# Values estimated by a neural network for known or invented materials (not first-principles results)

With ML-r²SCAN, we obtain for ScUV₆Te₁₁ in R3̄m a hyperbolic spectral bandwidth Δ(ħω) of 0.000 eV.

With ML-r2SCAN+rVV10 with HSE06 band edges, we obtain for R-3m RbHoO2(10-11) on Pnma CaSnO3(100) (remark: 4f levels left out) a conduction band discontinuity ΔE_c (positive if higher in the film) of 2.07 eV.

With ML-r²SCAN, we obtain for Sc₂Te₂Se in C2/m a linear pressure coefficient of E_g of -82 meV/GPa.

With ML-r²SCAN, we obtain for TiSi₂Al₃ in Cmmm a maximum plasma energy ħω_p of 5.19 eV.

With ML-r2SCAN+rVV10 shifted to the HSE06 gap, we obtain for Cd₂In₂PbBr₃Cl₅ in C2/m a refractive index n in the crystallographic c direction at λ = 589 nm of 2.19.

With ML-HSE06, we obtain for Ca₄GeTe₂ in I4̄2d an estimated direct gap E_g^dir of 1.75 eV.

Calculations on Y2P in P-62m with ML-r²SCAN yield a crystal density of 4.84 g/cc.

With ML-r²SCAN, we obtain for Ir₆AlSi₅ in Immm a transverse sound velocity of 2.43 km s⁻¹.

With ML-r2SCAN with HSE06 band edges, we obtain for bromine incorporated on the oxygen sublattice in Ca₂ScGaO₅ in Ima2 (in the growth that favours it most) (remark: further charges may be stable) an energy of formation for net charge -1 with the electron chemical potential at the VBM of 7.43 eV.

With ML-r²SCAN, we obtain for TiCu4 in Im-3m an unsigned degree of spin polarisation at E_F of 0.8 %.

With ML-r²SCAN, we obtain for Sr₂AuGe₃ in C2/m a solar absorptivity of the opaque material of 55.1 %.

Calculations on TlNb2SbS10 in Pc with ML-r2SCAN + SOC yield a valence-band spin splitting of 2.56 meV.

With ML-r²SCAN, we obtain for Ta₄AlGaSb₄ in C2/m a heat of formation with spin-orbit effects included of -0.20 eV atom⁻¹.

With ML-r2SCAN+rVV10, we obtain for CaHf₃TiSe₈ in R3̄m a crystal density of 6.29 g/cc.

Calculations on UMnZn₂₀Ga₈ in P4 with ML-r²SCAN yield a volume-normalized absorption cross section of a small nanosphere in water (400–700 nm) of 7.72 μm²/μm³.

With ML-r²SCAN, we obtain for SrNiAl in Pnma an interband part of Im ε(ω) at a photon energy of 1.5 eV of 20.2.

Calculations on RbAsF₄ in P2₁ with ML-r²SCAN yield a highest longitudinal piezoelectric coefficient g of 233 mV m/N.

Calculations on the Si₃Ge(112) (P4̄m2) [diamond structure (110)]/Nb₂Se₉(010) (P1̄) heterojunction with ML-r2SCAN+rVV10 with HSE06 band edges yield a conduction band discontinuity ΔE_c (positive if higher in the film) of -0.34 eV.

Calculations on La₃₂RuRh₂₀Au₃ in P6̄m2 with ML-r²SCAN yield a Poisson's ratio of 0.377.

Calculations on CrRu₅Nb₄ in Pm with ML-r²SCAN yield a total density of states (TDOS) at E_F of 0.61 per eV per atom.

With ML-r²SCAN, we obtain for Li3TeS3Cl in R3m a gap to the next-higher conduction band of 0.72 eV.

Calculations on Pb₂MgSe₃ in P3̄m1 with ML-r2SCAN+rVV10 shifted to the HSE06 gap yield an estimated absorption onset relative to the band gap of 0.620 eV.

With ML-r²SCAN, we obtain for K2LiAlF6 in Fm-3m a specific isochoric heat capacity c_v at T = 298 K of 0.927 J g⁻¹ K⁻¹.

With ML-r²SCAN, we obtain for Ni₃PdAu₁₂ in Pmmn a C12 of 144 GPa.

With ML-r²SCAN, we obtain for La₆Sc₃HgAu₂O₃ in Cmcm an elastic modulus (E) of 85 GPa.

Calculations on CuScO₂(101̄0) (P6₃/mmc) on an AlInAs₂(001) (P4̄m2) [zincblende (100)] substrate with ML-r2SCAN+rVV10 yield a minimum atom–atom distance between film and substrate of 2.21 Å.

With ML-r²SCAN, we obtain for ScAlGa in P4/nmm an interband ε_2 averaged over 800–2500 nm of 32.8.

With ML-r²SCAN, we obtain for Sr₂Zn₂Au in Immm a visible light transmittance of a 10 nm film of 44.3 %.

With ML-r²SCAN, we obtain for ZrZnGa in P6₃/mmc an interband part of Im ε(ω) at a photon energy of 1.5 eV of 21.5.

With ML-r2SCAN+rVV10, we obtain for Al₂O₃(0001) (R3̄c) on a Si(100) (Fd3̄m) substrate an interface dipole (ID) of -1.38 eV.

Calculations on Sb14Te4Pd24Se5 in F-43m with ML-r²SCAN yield a visible light transmittance of a 10 nm film of 30.6 %.

Calculations on SrTcF₆ in R3̄ with ML-r2SCAN shifted to the HSE06 gap yield an α_direct at λ = 589 nm of 0.0 per μm.